compound & method & remark & work of interfacial separation [J m⁻²] \\
\hline
face-centered cubic Pd(100) on top of Er$_{2}$MoO$_{6}$(100) [Pca2$_{1}$] & ML-r²SCAN+rVV10 & this method failed a lab check & 1.33 \\
Pm-3m HfRu(110) on I-42d CuInS2(110) & ML-r²SCAN+rVV10 & this method failed a lab check & 2.49 \\
R-3m PtCoO2(01-12) on C2/m NbSb2(20-1) & ML-r²SCAN+rVV10 & this method failed a lab check & 1.55 \\
cubic ZnGa$_{2}$O$_{4}$(110) on top of cubic ZnTe(110) & ML-r²SCAN+rVV10 & this method failed a lab check & 0.77 \\
P-3m1 MgAl2C2(10-11) on C2/c Y2MoO6(010) & ML-r²SCAN+rVV10 & this method failed a lab check & 1.32 \\
tetragonal AgInS$_{2}$(110) on top of tetragonal GeO$_{2}$(100) & ML-r²SCAN+rVV10 & this method failed a lab check & 0.46 \\
hexagonal Ti(0001) on top of rhombohedral PdCoO$_{2}$(01-12) & ML-r²SCAN+rVV10 & this method failed a lab check & 4.96 \\
Fd-3m C(111) on Pmc21 AlGaN2(010) [wurtzite (10-10)] & ML-r²SCAN+rVV10 & this method failed a lab check & 3.76 \\
cubic Laves phase MgCu$_{2}$(111) on top of trigonal BaMg$_{2}$Bi$_{2}$(0001) & ML-r²SCAN+rVV10 & this method failed a lab check & 1.52 \\
CsCl-type YAg(111) on top of hexagonal WSe$_{2}$(0001) & ML-r²SCAN+rVV10 & this method failed a lab check & 1.04 \\
P-4m2 AlInAs2(100) [zincblende (110)] on Pnma Sb2S3(100) & ML-r²SCAN+rVV10 & this method failed a lab check & 0.43 \\
3R-CuCrO$_{2}$(01-12) on top of β-Mg$_{2}$Si(111) & ML-r²SCAN+rVV10 & this method failed a lab check & 1.00 \\
P63/mmc TaS2(0001) on Fd-3m HfW2(111) & ML-r²SCAN+rVV10 & this method failed a lab check & 3.21 \\
P63/m Si3N4(0001) on Fd-3m La2Zr2O7(110) & ML-r²SCAN+rVV10 & this method failed a lab check & 2.08 \\
P4/mmm TaRu(110) on C2/c SrSiO3(10-1) & ML-r²SCAN+rVV10 & this method failed a lab check & 1.34 \\
tetragonal Mo$_{2}$N(001) on top of monoclinic Ag$_{2}$SiS$_{3}$(001) & ML-r²SCAN+rVV10 & this method failed a lab check & 1.46 \\
C-type Lu$_{2}$O$_{3}$(100) on top of tetragonal NbP(001) & ML-r²SCAN+rVV10 & this method failed a lab check & 2.21 \\
rhombohedral Sr$_{3}$P$_{2}$O$_{8}$(0001) on top of cubic NiMnSb(100) & ML-r²SCAN+rVV10 & this method failed a lab check & 0.86 \\
Fm-3m NbN(100) on I41/amd NbBO4(110) & ML-r²SCAN+rVV10 & this method failed a lab check & 1.68 \\
defect chalcopyrite ZnAl$_{2}$Se$_{4}$(100) on top of α-W(110) & ML-r²SCAN+rVV10 & this method failed a lab check & 1.98 \\
cubic PbS(100) on top of cubic BaS(100) & ML-r²SCAN+rVV10 & this method failed a lab check & 0.59 \\
cubic YMg(111) on top of cubic LaAlO$_{3}$(110), lattice match 2 & ML-r²SCAN+rVV10 & this method failed a lab check & 1.87 \\
body-centered cubic Ra(100) on top of tetragonal Nb$_{5}$Ge$_{3}$(110), lattice match 2 & ML-r²SCAN+rVV10 & this method failed a lab check & 1.59 \\
cubic YSe(100) on top of cubic BAs(110) & ML-r²SCAN+rVV10 & this method failed a lab check & 1.33 \\